Estimated by a model fitted to DFT

Formula & Method & Remark & Ideal work of separation [J/m^2] \\
\hline
Pbcn W2C(010) on P-3m1 Ti2O(10-10) & estimated r2SCAN+rVV10 & - & 5.54 \\
Im-3m Mo(100) on C2/c LuNbO4(110) & estimated r2SCAN+rVV10 & this method failed a lab check: work of separation & 1.61 \\
Ni$_{3}$S$_{2}$(10$\bar{1}$1) [R32] on top of YSi$_{2}$(001) [I4$_{1}$/amd] & estimated r2SCAN+rVV10 & - & 2.23 \\
Pm-3m AuZn(100) on R3m Sb2TeSe2(0001) & estimated r2SCAN+rVV10 & this method failed a lab check: work of separation & 0.7 \\
K$_{2}$SnCl$_{6}$(100) [Fm$\bar{3}$m] on top of AcOCl(001) [P4/nmm] & estimated r2SCAN+rVV10 & - & 0.3 \\
Mo$_{2}$C(101) [Pbcn] on top of MnPt(110) [P4/mmm] & estimated r2SCAN+rVV10 & - & 3.65 \\
TaN(11$\bar{2}$0) [P$\bar{6}$m2] on top of Nb$_{5}$N$_{6}$(10$\bar{1}$2) [P6$_{3}$/mcm] & estimated r2SCAN+rVV10 & - & 2.76 \\
InN(11$\bar{2}$0) [P6$_{3}$mc] on top of Mg$_{2}$NF(001) [I4$_{1}$/amd] & estimated r2SCAN+rVV10 & - & 1.86 \\
C2/m Hf2Te(100) on I-42d CuBSe2(110) & estimated r2SCAN+rVV10 & this method failed a lab check: work of separation & 1.37 \\
Ta$_{3}$B$_{2}$(111) [P4/mbm] on top of Rh$_{2}$P(111) [Fm$\bar{3}$m] & estimated r2SCAN+rVV10 & - & 3.9 \\
RbF(100) [Fm$\bar{3}$m] on top of SrHfO$_{3}$(001) [Pnma] & estimated r2SCAN+rVV10 & - & 0.49 \\
AgMg(110)/MgF$_{2}$(110) & estimated r2SCAN+rVV10 & this method failed a lab check: a work of adhesion's change between two substrates & 0.61 \\
NbO(100) [Pm$\bar{3}$m] on top of BaCu$_{2}$O$_{2}$(001) [I4$_{1}$/amd] & estimated r2SCAN+rVV10 & this method failed a lab check: work of separation & 1.96 \\
Pd(110) [Fm$\bar{3}$m] on top of CoGe$_{2}$(111) [Cmce] & estimated r2SCAN+rVV10 & - & 3.73 \\
IrGe$_{4}$(10$\bar{1}$1) [P3$_{1}$21] on top of ZrTe$_{3}$(001) [P2$_{1}$/m] & estimated r2SCAN+rVV10 & - & 0.5 \\
Ho(10$\bar{1}$0) [P6$_{3}$/mmc] on top of La$_{3}$TaO$_{7}$(100) [Cmcm] & estimated r2SCAN+rVV10 & this method failed a lab check: work of separation & 1.87 \\
I4/mmm HfH2(101) on Fm-3m PaAs(100) & estimated r2SCAN+rVV10 & - & 1.81 \\
Cu$_{3}$Au(111) [Pm$\bar{3}$m] on top of Nb(111) [Im$\bar{3}$m] & estimated r2SCAN+rVV10 & - & 3.27 \\
AlAs(100) [F$\bar{4}$3m] on top of Ba$_{3}$In$_{2}$O$_{6}$(001) [I4/mmm] & estimated r2SCAN+rVV10 & - & 1.48 \\
Pm-3m Pd3Sn(100) on Pca21 Bi2MoO6(110) & estimated r2SCAN+rVV10 & this method failed a lab check: work of separation & 1.19 \\
CaTiO$_{3}$(010) [Pnma] on top of RbLaO$_{2}$(10$\bar{1}$4) [R$\bar{3}$m] & estimated r2SCAN+rVV10 & - & 2.3 \\
Pt$_{2}$B(0001) [P6$_{3}$/mmc] on top of Gd$_{2}$BiO$_{2}$(101) [I4/mmm] & estimated r2SCAN+rVV10 & - & 1.99 \\
Ni$_{3}$C(11$\bar{2}$3) [R$\bar{3}$c] on top of PdTe$_{2}$(0001) [P$\bar{3}$m1] & estimated r2SCAN+rVV10 & - & 2.09 \\
BaMoO$_{3}$(110) [Pm$\bar{3}$m] on top of SrHfO$_{3}$(010) [Pnma] & estimated r2SCAN+rVV10 & this method failed a lab check: work of separation & 1.61 \\
HfO$_{2}$(111) [Fm$\bar{3}$m] on top of InN(0001)A [P6$_{3}$mc] & estimated r2SCAN+rVV10 & - & 1.7 \\
P63/mmc PdTe(10-10) on Pm-3m PbTiO3(100) & estimated r2SCAN+rVV10 & this method failed a lab check: work of separation & 0.43 \\
Fe$_{3}$C(010) [Pnma] on top of AgInS$_{2}$(101) [I$\bar{4}$2d] & estimated r2SCAN+rVV10 & this method failed a lab check: work of separation & 2.48 \\
Pnma Sb2Se3(101) on Fd-3m ZnGa2O4(100) & estimated r2SCAN+rVV10 & - & 0.88 \\
Fe$_{3}$O$_{4}$(100) [Fd$\bar{3}$m] on top of NdOCl(001) [P4/nmm] & estimated r2SCAN+rVV10 & this method failed a lab check: work of separation & 0.76 \\
Fd-3m YNi2(111) on Fm-3m La(100) & estimated r2SCAN+rVV10 & - & 2.36 \\
Mo$_{2}$N(101) [I4$_{1}$/amd] on top of CaCO$_{3}$(10$\bar{1}$1) [R$\bar{3}$c] & estimated r2SCAN+rVV10 & this method failed a lab check: work of separation & 1.01 \\
MoS$_{2}$(0001) [P6$_{3}$/mmc] on top of AlPO$_{4}$(10$\bar{1}$0) [P3$_{1}$21] & estimated r2SCAN+rVV10 & - & 0.21 \\